Estimates for ideal, clean interfaces

Q: What does ML-estimated r2SCAN+rVV10 give for monoclinic MoO2(10-1) grown on hexagonal Pd2Si(0001)?
A: The separation work is 1.54 J/m2.

Q: What does ML-estimated r2SCAN+rVV10 give for Mo-terminated Mo3Si(001) covered by Ag(001) (remark: this method has passed no lab check, and failed one on pairs that react)?
A: The ideal work of separation (W_sep) is 2.41 J/m2.

Q: What does ML-estimated r2SCAN+rVV10 give for R-3m Bi(0001) on F-43m InSb(111)A (remark: this method failed a lab check: work of separation)?
A: The separation work is 0.54 J/m2.

Q: What does ML-estimated r2SCAN+rVV10 give for wurtz-stannite Cu2HgSiS4(010) grown on rhombohedral Ba3Nb2O8(01-12)?
A: The separation work is 0.58 J/m2.

Task: estimate the ML-estimated r2SCAN+rVV10 result for orthorhombic CaAg(001) grown on rhombohedral InF3(01-12) (remark: this method failed a lab check: work of separation).
Answer: separation work 2.63 J/m2

Q: What does ML-estimated r2SCAN+rVV10 give for cubic Cu3Au(110) grown on monoclinic Sr2Ru3O10(10-1)?
A: The separation work is 2.16 J/m2.

Q: What does ML-estimated r2SCAN+rVV10 give for fcc Rh(100) grown on orthorhombic Sr2Ge(010) (remark: this method failed a lab check: work of separation)?
A: The separation work is 3.05 J/m2.

Task: estimate the ML-estimated r2SCAN+rVV10 result for cubic YB6(111) grown on palmierite-type Sr3V2O8(0001) (remark: this method failed a lab check: work of separation).
Answer: separation work 1.01 J/m2

Q: What does ML-estimated r2SCAN+rVV10 give for tetragonal Ni2B(101) grown on tetragonal ZnSnAs2(110) (remark: this method failed a lab check: work of separation)?
A: The separation work is 2.49 J/m2.

Task: estimate the ML-estimated r2SCAN+rVV10 result for tetragonal TaO2(100) grown on hexagonal Hf(10-11).
Answer: separation work 2.94 J/m2

Task: estimate the ML-estimated r2SCAN+rVV10 result for P63/mmc Er(0001) on Fm-3m HfO2(111) (remark: this method failed a lab check: work of separation).
Answer: separation work 2.28 J/m2

Q: What does ML-estimated r2SCAN+rVV10 give for P-6m2 WC(11-20) on P63/mmc Mg(0001)?
A: The separation work is 2.59 J/m2.

Task: estimate the ML-estimated r2SCAN+rVV10 result for cubic ZrB12(110) grown on orthorhombic Sr2SnS4(010) (remark: this method failed a lab check: work of separation).
Answer: separation work 1.19 J/m2

Task: estimate the ML-estimated r2SCAN+rVV10 result for Fm-3m PrH2(111) on F-43m GaAs(111)B (remark: this method failed a lab check: work of separation).
Answer: separation work 1.65 J/m2

Task: estimate the ML-estimated r2SCAN+rVV10 result for trigonal Ag2F(10-10) grown on orthorhombic Co2Si(101).
Answer: separation work 2.35 J/m2

Task: estimate the ML-estimated r2SCAN+rVV10 result for Sr-terminated SrHfO3(010) covered by Os(0001) (remark: this method failed a lab check: a work of adhesion's change between two substrates).
Answer: ideal work of separation (W_sep) 0.93 J/m2

Q: What does ML-estimated r2SCAN+rVV10 give for Pmn21 WTe2(001) on I4/m Nb4N5(100)?
A: The separation work is 0.82 J/m2.

Task: estimate the ML-estimated r2SCAN+rVV10 result for LiCl(110) covered by Ce(111) (remark: this method failed a lab check: a work of adhesion's change between two substrates).
Answer: ideal work of separation (W_sep) 0.71 J/m2

Task: estimate the ML-estimated r2SCAN+rVV10 result for rhombohedral Ni3Se2(10-11) grown on monoclinic Gd3BiO3(100) (remark: this method failed a lab check: work of separation).
Answer: separation work 1.05 J/m2

Q: What does ML-estimated r2SCAN+rVV10 give for C15 HfMo2(110) grown on fluorite ThO2(110) (remark: this method failed a lab check: work of separation)?
A: The separation work is 2.12 J/m2.

Q: What does ML-estimated r2SCAN+rVV10 give for cubic TiC(100) grown on AlB2-type YSi2(10-10)?
A: The separation work is 1.9 J/m2.

Task: estimate the ML-estimated r2SCAN+rVV10 result for tetragonal MoSi2(001) grown on orthorhombic BiVO4(010) (remark: this method failed a lab check: work of separation).
Answer: separation work 1.87 J/m2

Q: What does ML-estimated r2SCAN+rVV10 give for Fd-3m LaRu2(111) on Pm-3m Ca3BiN(110) (remark: this method failed a lab check: work of separation)?
A: The separation work is 1.86 J/m2.

Task: estimate the ML-estimated r2SCAN+rVV10 result for hexagonal YGa2(10-11) grown on cubic LuS(100).
Answer: separation work 1.35 J/m2

Task: estimate the ML-estimated r2SCAN+rVV10 result for hexagonal La(0001) grown on cubic ZrO2(111) (remark: this method failed a lab check: work of separation).
Answer: separation work 1.62 J/m2

Task: estimate the ML-estimated r2SCAN+rVV10 result for orthorhombic PtGe2(010) grown on tetragonal Y2BiO2(103).
Answer: separation work 1.17 J/m2

Task: estimate the ML-estimated r2SCAN+rVV10 result for CaCu5-type ThIr5(0001) grown on tetragonal MnPd(110).
Answer: separation work 4.35 J/m2

Task: estimate the ML-estimated r2SCAN+rVV10 result for bcc K(100) grown on cubic SrTe(100) (remark: this method failed a lab check: work of separation).
Answer: separation work 0.25 J/m2

Q: What does ML-estimated r2SCAN+rVV10 give for Cmcm VB(010) on P-62m SrAs(10-10) (remark: this method failed a lab check: work of separation)?
A: The separation work is 2.28 J/m2.

Q: What does ML-estimated r2SCAN+rVV10 give for P63/mmc Ti(0001) on P-31c Ti6O(0001)?
A: The separation work is 4.71 J/m2.

Task: estimate the ML-estimated r2SCAN+rVV10 result for Ir(111) on VB(111) (CrB structure) (remark: this method has passed no lab check, and failed one on pairs that react).
Answer: ideal work of separation (W_sep) 5.08 J/m2

Task: estimate the ML-estimated r2SCAN+rVV10 result for P4/nmm ZrSiSe(001) on P4/nmm PrOCl(001) (remark: this method failed a lab check: work of separation).
Answer: separation work 0.25 J/m2